Machine-learning estimates, not calculations

When Pt(111)/Ca-terminated CaTiO3(010) (orthorhombic perovskite type) is calculated with ML-r2SCAN+rVV10 (remark: this method failed a lab check: a work of adhesion's change between two substrates), the work of separation is 1.27 J/m². When Sb2Te3(0001) on top of hexagonal ZnS(0001)A [4H polytype] is calculated with ML-r2SCAN+rVV10, the work of separation is 0.47 J/m². We ran ML-r2SCAN+rVV10 on CaAgP(10-10) on top of Cu2ZnSiS4(010) and found that its work of separation is 0.92 J/m². When Zr(0001)/Ti-terminated Ti3AlC2(0001) (312 MAX type) is calculated with ML-r2SCAN+rVV10 (remark: this method has passed no lab check, and failed one on pairs that react), the work of separation is 3.92 J/m². When SrF2(110) on top of LaLuO3(100) is calculated with ML-r2SCAN+rVV10, the work of separation is 0.96 J/m². When Pd(111) on top of PdGe(011) is calculated with ML-r2SCAN+rVV10, the work of separation is 3.23 J/m². We ran ML-r2SCAN+rVV10 on R-3m LiPb(01-12) on Fd-3m YNi2(110) and found that its work of separation is 2.02 J/m². When Zn(0001)/TiO2(101) (anatase structure) is calculated with ML-r2SCAN+rVV10 (remark: this method failed a lab check: a work of adhesion's change between two substrates), the work of separation is 0.57 J/m². We ran ML-r2SCAN+rVV10 on P-31c Ti3O(10-10) on P63/m Nb3S4(10-10) and found that its work of separation is 2.39 J/m². When P63/mmc CaIn2P2(0001) on F-43m AlAs(111)A is calculated with ML-r2SCAN+rVV10, the work of separation is 1.22 J/m². When PdSb2(110) on top of CuS(0001) is calculated with ML-r2SCAN+rVV10, the work of separation is 1.2 J/m². When Sr2Nb5O9(001) on top of Ta2B(001) is calculated with ML-r2SCAN+rVV10, the work of separation is 3.21 J/m². We ran ML-r2SCAN+rVV10 on Ru(0001) on top of KHoS2(0001) (remark: this method failed a lab check: work of separation) and found that its work of separation is 0.41 J/m². When Sr2PdO3(101) on top of Si(111) is calculated with ML-r2SCAN+rVV10, the work of separation is 0.97 J/m². When R-3m CuRhO2(10-14) on F-43m ScNiBi(110) is calculated with ML-r2SCAN+rVV10, the work of separation is 2.56 J/m². We ran ML-r2SCAN+rVV10 on W(110)/V-terminated SrVO3(001) (cubic perovskite type) (remark: this method has passed no lab check, and failed one on pairs that react) and found that its work of separation is 3.13 J/m². When W2C(010) on top of YAlO3(110) is calculated with ML-r2SCAN+rVV10 (remark: this method failed a lab check: work of separation), the work of separation is 2.55 J/m². We ran ML-r2SCAN+rVV10 on Pm-3m PdCu3(111) on Im-3m Na(111) and found that its work of separation is 1.44 J/m². When Ti(0001)/YVO4(110) (zircon type) is calculated with ML-r2SCAN+rVV10 (remark: this method failed a lab check: a work of adhesion's change between two substrates), the work of separation is 2.44 J/m². We ran ML-r2SCAN+rVV10 on zinc-blende BN(110) on top of GeS(100) and found that its work of separation is 0.39 J/m². We ran ML-r2SCAN+rVV10 on TbZn(110) on top of HfW2(110) and found that its work of separation is 3.58 J/m². We ran ML-r2SCAN+rVV10 on TiGe2(010) on top of Nb5Si3(110) and found that its work of separation is 3.43 J/m². When K2SO4(100) on top of cubic GaN(111)A is calculated with ML-r2SCAN+rVV10, the work of separation is 0.35 J/m². We ran ML-r2SCAN+rVV10 on Pm-3m FeNi3(110) on P-62m SrAs(10-10) (remark: this method failed a lab check: work of separation) and found that its work of separation is 2.39 J/m². We ran ML-r2SCAN+rVV10 on I4/mmm MoSi2(110) on P63/mmc ZrNi3(0001) and found that its work of separation is 4.34 J/m². We ran ML-r2SCAN+rVV10 on Ca(111) on HfO2(110) (polar orthorhombic hafnia structure) (remark: this method failed a lab check: a work of adhesion's change between two substrates) and found that its work of separation is 1.7 J/m². We ran ML-r2SCAN+rVV10 on Li(100) on top of PdGe(111) and found that its work of separation is 2.24 J/m². When Rh(110) on top of ScSe(100) is calculated with ML-r2SCAN+rVV10, the work of separation is 3.18 J/m². When Pd2B(110) on top of SnTe(100) is calculated with ML-r2SCAN+rVV10 (remark: this method failed a lab check: work of separation), the work of separation is 1.43 J/m². We ran ML-r2SCAN+rVV10 on Ru(0001) on top of NiAl(110) and found that its work of separation is 4.59 J/m². When I41md NbP(001) on R-3m RbNdSe2(10-11) is calculated with ML-r2SCAN+rVV10 (remark: this method failed a lab check: work of separation), the work of separation is 1.27 J/m². When I-42d AgAlTe2(110) on I4/mmm Ba2PbO4(110) is calculated with ML-r2SCAN+rVV10, the work of separation is 1.19 J/m².